Machine-learning estimates, not calculations

compound  space group  system  method  remark  result
wurtzite ZnO  P63mc  Zn on O's site next to interstitial Zn  ML-HSE06  -  E_bind for (Zn_O-Zn_i) (q = +2) formed from Zn_O (q = 0) + Zn_i (q = +2) (isolated defects minus complex) 1.07 eV
polar orthorhombic hafnium oxide  -  migration of the vanadium interstitial, +3 charge state  ML-predicted r2SCAN  -  migration barrier 2.53 eV
rhombohedral lanthanum aluminate  -  pair made of an interstitial manganese atom and substitutional lithium on the aluminum site (Mn_i–Li_Al)  ML-predicted HSE06  shallow levels aren't counted  E(+1/+2) - E_VBM 1.6 eV
diamond-cubic germanium  Fd-3m, #227  pair made of nickel at a substitutional site and arsenic at a substitutional site (Ni_Ge–As_Ge)  ML-HSE06  shallow levels aren't counted  E(−1/+1) - E_VBM 0.13 eV
corundum (alumina)  -  pair made of an interstitial carbon atom and substitutional tantalum on the aluminum site (C_i–Ta_Al)  ML-HSE06  -  E_bind for neutral pair from neutral constituents (isolated defects minus complex) 3.88 eV
c-indium oxide  -  pair made of substitutional yttrium on the indium site and substitutional silicon on the oxygen site (Y_In–Si_O)  ML-predicted HSE06  -  E_bind for Fermi energy at the conduction band edge (isolated defects minus complex) -0.32 eV
ordered zinc-blende SiGe  -  migration of the yttrium interstitial, +1 charge state  ML-r2SCAN  -  migration barrier 1.78 eV
IGZO  P2/m, #10  pair made of substitutional tantalum on the zinc site and substitutional silicon on the indium site (Ta_Zn–Si_In), modeled as an ordered alloy  ML-predicted HSE06  shallow levels aren't counted  E(+3/+4) - E_VBM 2.27 eV
B1 magnesium oxide  -  pair made of substitutional indium on the magnesium site and substitutional beryllium on the magnesium site (In_Mg–Be_Mg)  ML-HSE06  -  E_bind for (Be_Mg-In_Mg) (q = +1) formed from Be_Mg (q = 0) + In_Mg (q = +1) (isolated defects minus complex) 0.19 eV
beta-gallium oxide  -  pair made of substitutional tin on the gallium site and substitutional sodium on the gallium site (Sn_Ga–Na_Ga)  ML-HSE06  -  E_bind for (Na_Ga-Sn_Ga) (q = -1) formed from Na_Ga (q = -2) + Sn_Ga (q = +1) (isolated defects minus complex) 0.87 eV
α-quartz GeO2  P3121  Na on Ge's site next to P on O's site  ML-predicted HSE06  shallow levels aren't counted  E_CBM - E(+3/+4) 4.62 eV
quartz (silica)  P3221, #154  pair made of substitutional sulfur on the oxygen site and substitutional phosphorus on the silicon site (S_O–P_Si)  ML-HSE06  -  E_bind for (P_Si-S_O) (q = +2) formed from P_Si (q = +1) + S_O (q = +1) (isolated defects minus complex) -1.28 eV
alpha-SnO  P4/nmm  F on O's site next to interstitial Co  ML-estimated HSE06  shallow levels aren't counted  E(+2/+3) - E_VBM 0.05 eV
3C-silicon carbide  -  vacancy-assisted diffusion of substitutional chromium on carbon sites, +3 charge state  surrogate r2SCAN  -  migration barrier 5.89 eV
SnO2  P42/mnm  Nb migration by the interstitial mechanism, rutile, charge +5  ML-predicted HSE06  -  migration barrier 1.13 eV
cuprite cuprous oxide  -  pair made of an interstitial fluorine atom and a copper-on-oxygen antisite defect (F_i–Cu_O)  ML-estimated HSE06  -  E_bind for (Cu_O-F_i) (q = +1) formed from Cu_O (q = +2) + F_i (q = -1) (isolated defects minus complex) 2.03 eV